Estimates, from a fitted model

Table. ML-estimated bulk modulus B [GPa].
Sc5VC6 is 170
Al0.14Fe0.86O2H is 140
W0.4Fe0.6 is 270
N2S (space group Fm-3m) is 9
orthorhombic SmFe6.42Ga5.58 (space group #71) is 120
Tm0.85Pr0.15Hg is 74
Cs2Na9Fe3HgF22 is 45
Ag4S5 is 38
SmPd2As2 (space group I4/mmm) is 100
orthorhombic K2CuO2 (space group #72) is 44
N4B3Si2 is 100
BaMnCO3Cl2 is 40
LaReB4 is 210
Ta0.91W0.09 is 210
Ba3Mo0.92Cr0.08NbO8.5 is 68
Ca2Sb2Se5 is 41
Cr2SnN is 130
Rb4Tm2Fe2As2O13 is 70
NdCoIn5 is 74
orthorhombic FeAs1.59Se0.41 (space group #58) is 120
Be3Al1.8Cr0.2Si6O18 is 170
Cr2Ge is 130
CdCr2Te4 is 59
AlBP2 is 120